GeC6As2H18Br4 (space group #14) | ML-r²SCAN+rVV10 | formation energy from the elements: -0.27 eV atom⁻¹
RhCo2Al4 (space group #166) | ML-r2SCAN meta-GGA | plasma frequency ω_p: 4.15 eV
(10-17)-oriented Y8As4PSe3 surface (space group #166) | ML-r2SCAN meta-GGA | work function Φ: 2.98 eV
amorphous Ni87B7P6 | ML-r2SCAN meta-GGA (remark: a learned potential made the glass) | density (d): 8.59 g cm⁻³
glassy Si21Te53S26 | ML-r²SCAN+rVV10 (remark: a learned potential made the glass) | density (d): 4.07 g cm⁻³
BaZn2(AsO4)2 (space group #15) | ML-HSE06 hybrid DFT | estimated E_gap: 5.12 eV
BeAl2C2 (space group #98) | ML-r2SCAN meta-GGA | ion-clamped dielectric constant (r²SCAN): 7.47
amorphous Sb46In14S40 | ML-r²SCAN with HSE06's shift (remark: a learned potential made the glass; this method failed a lab check) | estimated Tauc band gap: 0.45 eV
NH4Cl (space group #129) | ML-r²SCAN+rVV10 | hole effective mass: 2.89 mₑ
Mg7Ga5Sn (space group Imm2), (010) surface | ML-r2SCAN meta-GGA | γ_surf: 0.62 J m⁻²
(130)-oriented SrMn3O4 surface (space group #8), from the bulk band edges | ML-HSE06 hybrid DFT | E_vac − E_VBM: 4.09 eV
Ba24Sr11MgO36 (space group P-1) | ML-r2SCAN meta-GGA (remark: without LO-TO splitting) | highest phonon wavenumber at q = 0 (without LO–TO splitting): 467 cm^-1